Estimated by a model fitted to DFT

{"compound": "C2/m In2Ge2O7(010) on P-3m1 ZrS2(0001)", "method": "ML-estimated r2SCAN+rVV10", "work per unit area to separate the interface into two free surfaces [J/m2]": 0.36}
{"compound": "pyrochlore Bi2Ru2O7(111)/fcc Ag(111)", "method": "ML-estimated r2SCAN+rVV10", "work per unit area to separate the interface into two free surfaces [J/m2]": 1.15}
{"compound": "hexagonal Ti(0001)/PuBr3-type DyCl3(021)", "method": "ML-estimated r2SCAN+rVV10", "remark": "this method failed a lab check: work of separation", "work per unit area to separate the interface into two free surfaces [J/m2]": 1.15}
{"compound": "CsCl-type SmRh(110)/perovskite LaLuO3(100)", "method": "ML-estimated r2SCAN+rVV10", "remark": "this method failed a lab check: work of separation", "work per unit area to separate the interface into two free surfaces [J/m2]": 1.77}